Compound, Space group, System, Theory, Remark, Result
Sc4MgHf2, #166, -, "ML-r2SCAN, quasi-harmonic to first order", -, direction-averaged linear expansion coefficient α_L(300 K) computed with the r2SCAN functional 10 ppm/K
Sc4AlZnGe5P6, Imm2, -, ML-r²SCAN, -, Drude plasma frequency 3.7 eV
"MnTe(0001) (P6_3/mmc)/LaAlO3(01-12) (R-3c), coincidence cell 3", -, -, ML-r2SCAN+rVV10 with HSE06 band edges, -, band offset VBM(MnTe) − VBM(LaAlO3) 2.0 eV
RbCl(100) (Fm-3m)/Zn2PN3(100) (Cmc2_1), -, -, ML-r2SCAN+rVV10 with HSE06 band edges, -, band offset VBM(RbCl) − VBM(Zn2PN3) -2.4 eV
cubic antiperovskite Mg3PN, -, -, ML-r²SCAN, -, hole effective mass m_h* 0.6 m_0
TaVNiPt5, #123, -, ML-r²SCAN, -, K_0 253 GPa
a-Ca0.39Nb0.33Y0.28O1.64, -, -, ML-r2SCAN+rVV10, a learned potential made the glass, E 86 GPa
Ti2Os4ZnSi, #166, -, ML-r²SCAN, -, predicted E_gap 0.0 eV
GeW5Se8, #14, -, ML-r²SCAN, -, E_f -0.4 eV/atom
AlVO4, I-4, -, ML-r²SCAN, without LO-TO splitting, maximum zone-center phonon frequency (no LO-TO splitting) 1035 cm⁻¹
Bi4As2Se3, #164, Cl interstitial (Cl_i), "an ML model of the study of a defect (r2SCAN+rVV10, against HSE06's band edges)", further charges may be stable, "defect formation energy (DFE) with E_F at the center of the band gap, under defect-favoring growth conditions 1.2 eV"
BaZnSnGe6O15, P-1, -, "ML-r2SCAN, quasi-harmonic to first order", -, direction-averaged linear expansion coefficient α_L(300 K) computed with the r2SCAN functional 7 ppm/K